Estimates for ideal, clean interfaces

P6/mmm MgB2(10-10) on P42/nmc HfO2(101)
functional: estimated r2SCAN+rVV10
remark: this method failed a lab check: work of separation
work of separation: 2.4 J/m²

P63/mmc Ti3SiC2(0001) on R-3m CuInO2(11-20)
functional: estimated r2SCAN+rVV10
remark: this method failed a lab check: work of separation
work of separation: 4.3 J/m²

hexagonal WS<sub>2</sub>(0001)/cubic Li<sub>2</sub>O(111)
functional: estimated r2SCAN+rVV10
work of separation: 0.4 J/m²

I4/mcm V5Si3(100) on P-6m2 NbN(10-10)
functional: estimated r2SCAN+rVV10
work of separation: 3.9 J/m²

P63/mmc Cd(10-11) on I-42m Ag2ZnSnS4(001)
functional: estimated r2SCAN+rVV10
remark: this method failed a lab check: work of separation
work of separation: 0.9 J/m²

hexagonal Zr<sub>5</sub>Si<sub>3</sub>(10-10)/rhombohedral CaSnO<sub>3</sub>(10-14)
functional: estimated r2SCAN+rVV10
remark: this method failed a lab check: work of separation
work of separation: 3.3 J/m²

cubic YNi<sub>2</sub>(100)/hexagonal Zr(10-10)
functional: estimated r2SCAN+rVV10
work of separation: 3.5 J/m²

tetragonal Fe<sub>2</sub>B(211)/orthorhombic V<sub>2</sub>C(110)
functional: estimated r2SCAN+rVV10
work of separation: 4.6 J/m²

Im-3m Ra(110) on I4/mcm Nb5Ge3(110)
functional: estimated r2SCAN+rVV10
work of separation: 1.8 J/m²

cubic Sc<sub>2</sub>O<sub>3</sub>(110)/cubic KTaO<sub>3</sub>(110)
functional: estimated r2SCAN+rVV10
work of separation: 1.4 J/m²

cubic TaIr<sub>3</sub>(111)/cubic Cu(100)
functional: estimated r2SCAN+rVV10
work of separation: 4 J/m²

Cmc21 K2Se3(010) on R-3 BaSnF6(01-12)
functional: estimated r2SCAN+rVV10
work of separation: 0.5 J/m²

InSe(0001) (P6<sub>3</sub>/mmc)/cubic HgF<sub>2</sub>(111)
functional: estimated r2SCAN+rVV10
work of separation: 0.5 J/m²

tetragonal FePt(001)/monoclinic ZnV<sub>2</sub>O<sub>6</sub>(201)
functional: estimated r2SCAN+rVV10
remark: this method failed a lab check: work of separation
work of separation: 2.4 J/m²

cubic ScB<sub>12</sub>(111)/hexagonal ZrB<sub>2</sub>(10-11)
functional: estimated r2SCAN+rVV10
work of separation: 4.7 J/m²

P4/mmm NbRu(110) on I4/mcm Co2B(101)
functional: estimated r2SCAN+rVV10
work of separation: 4.9 J/m²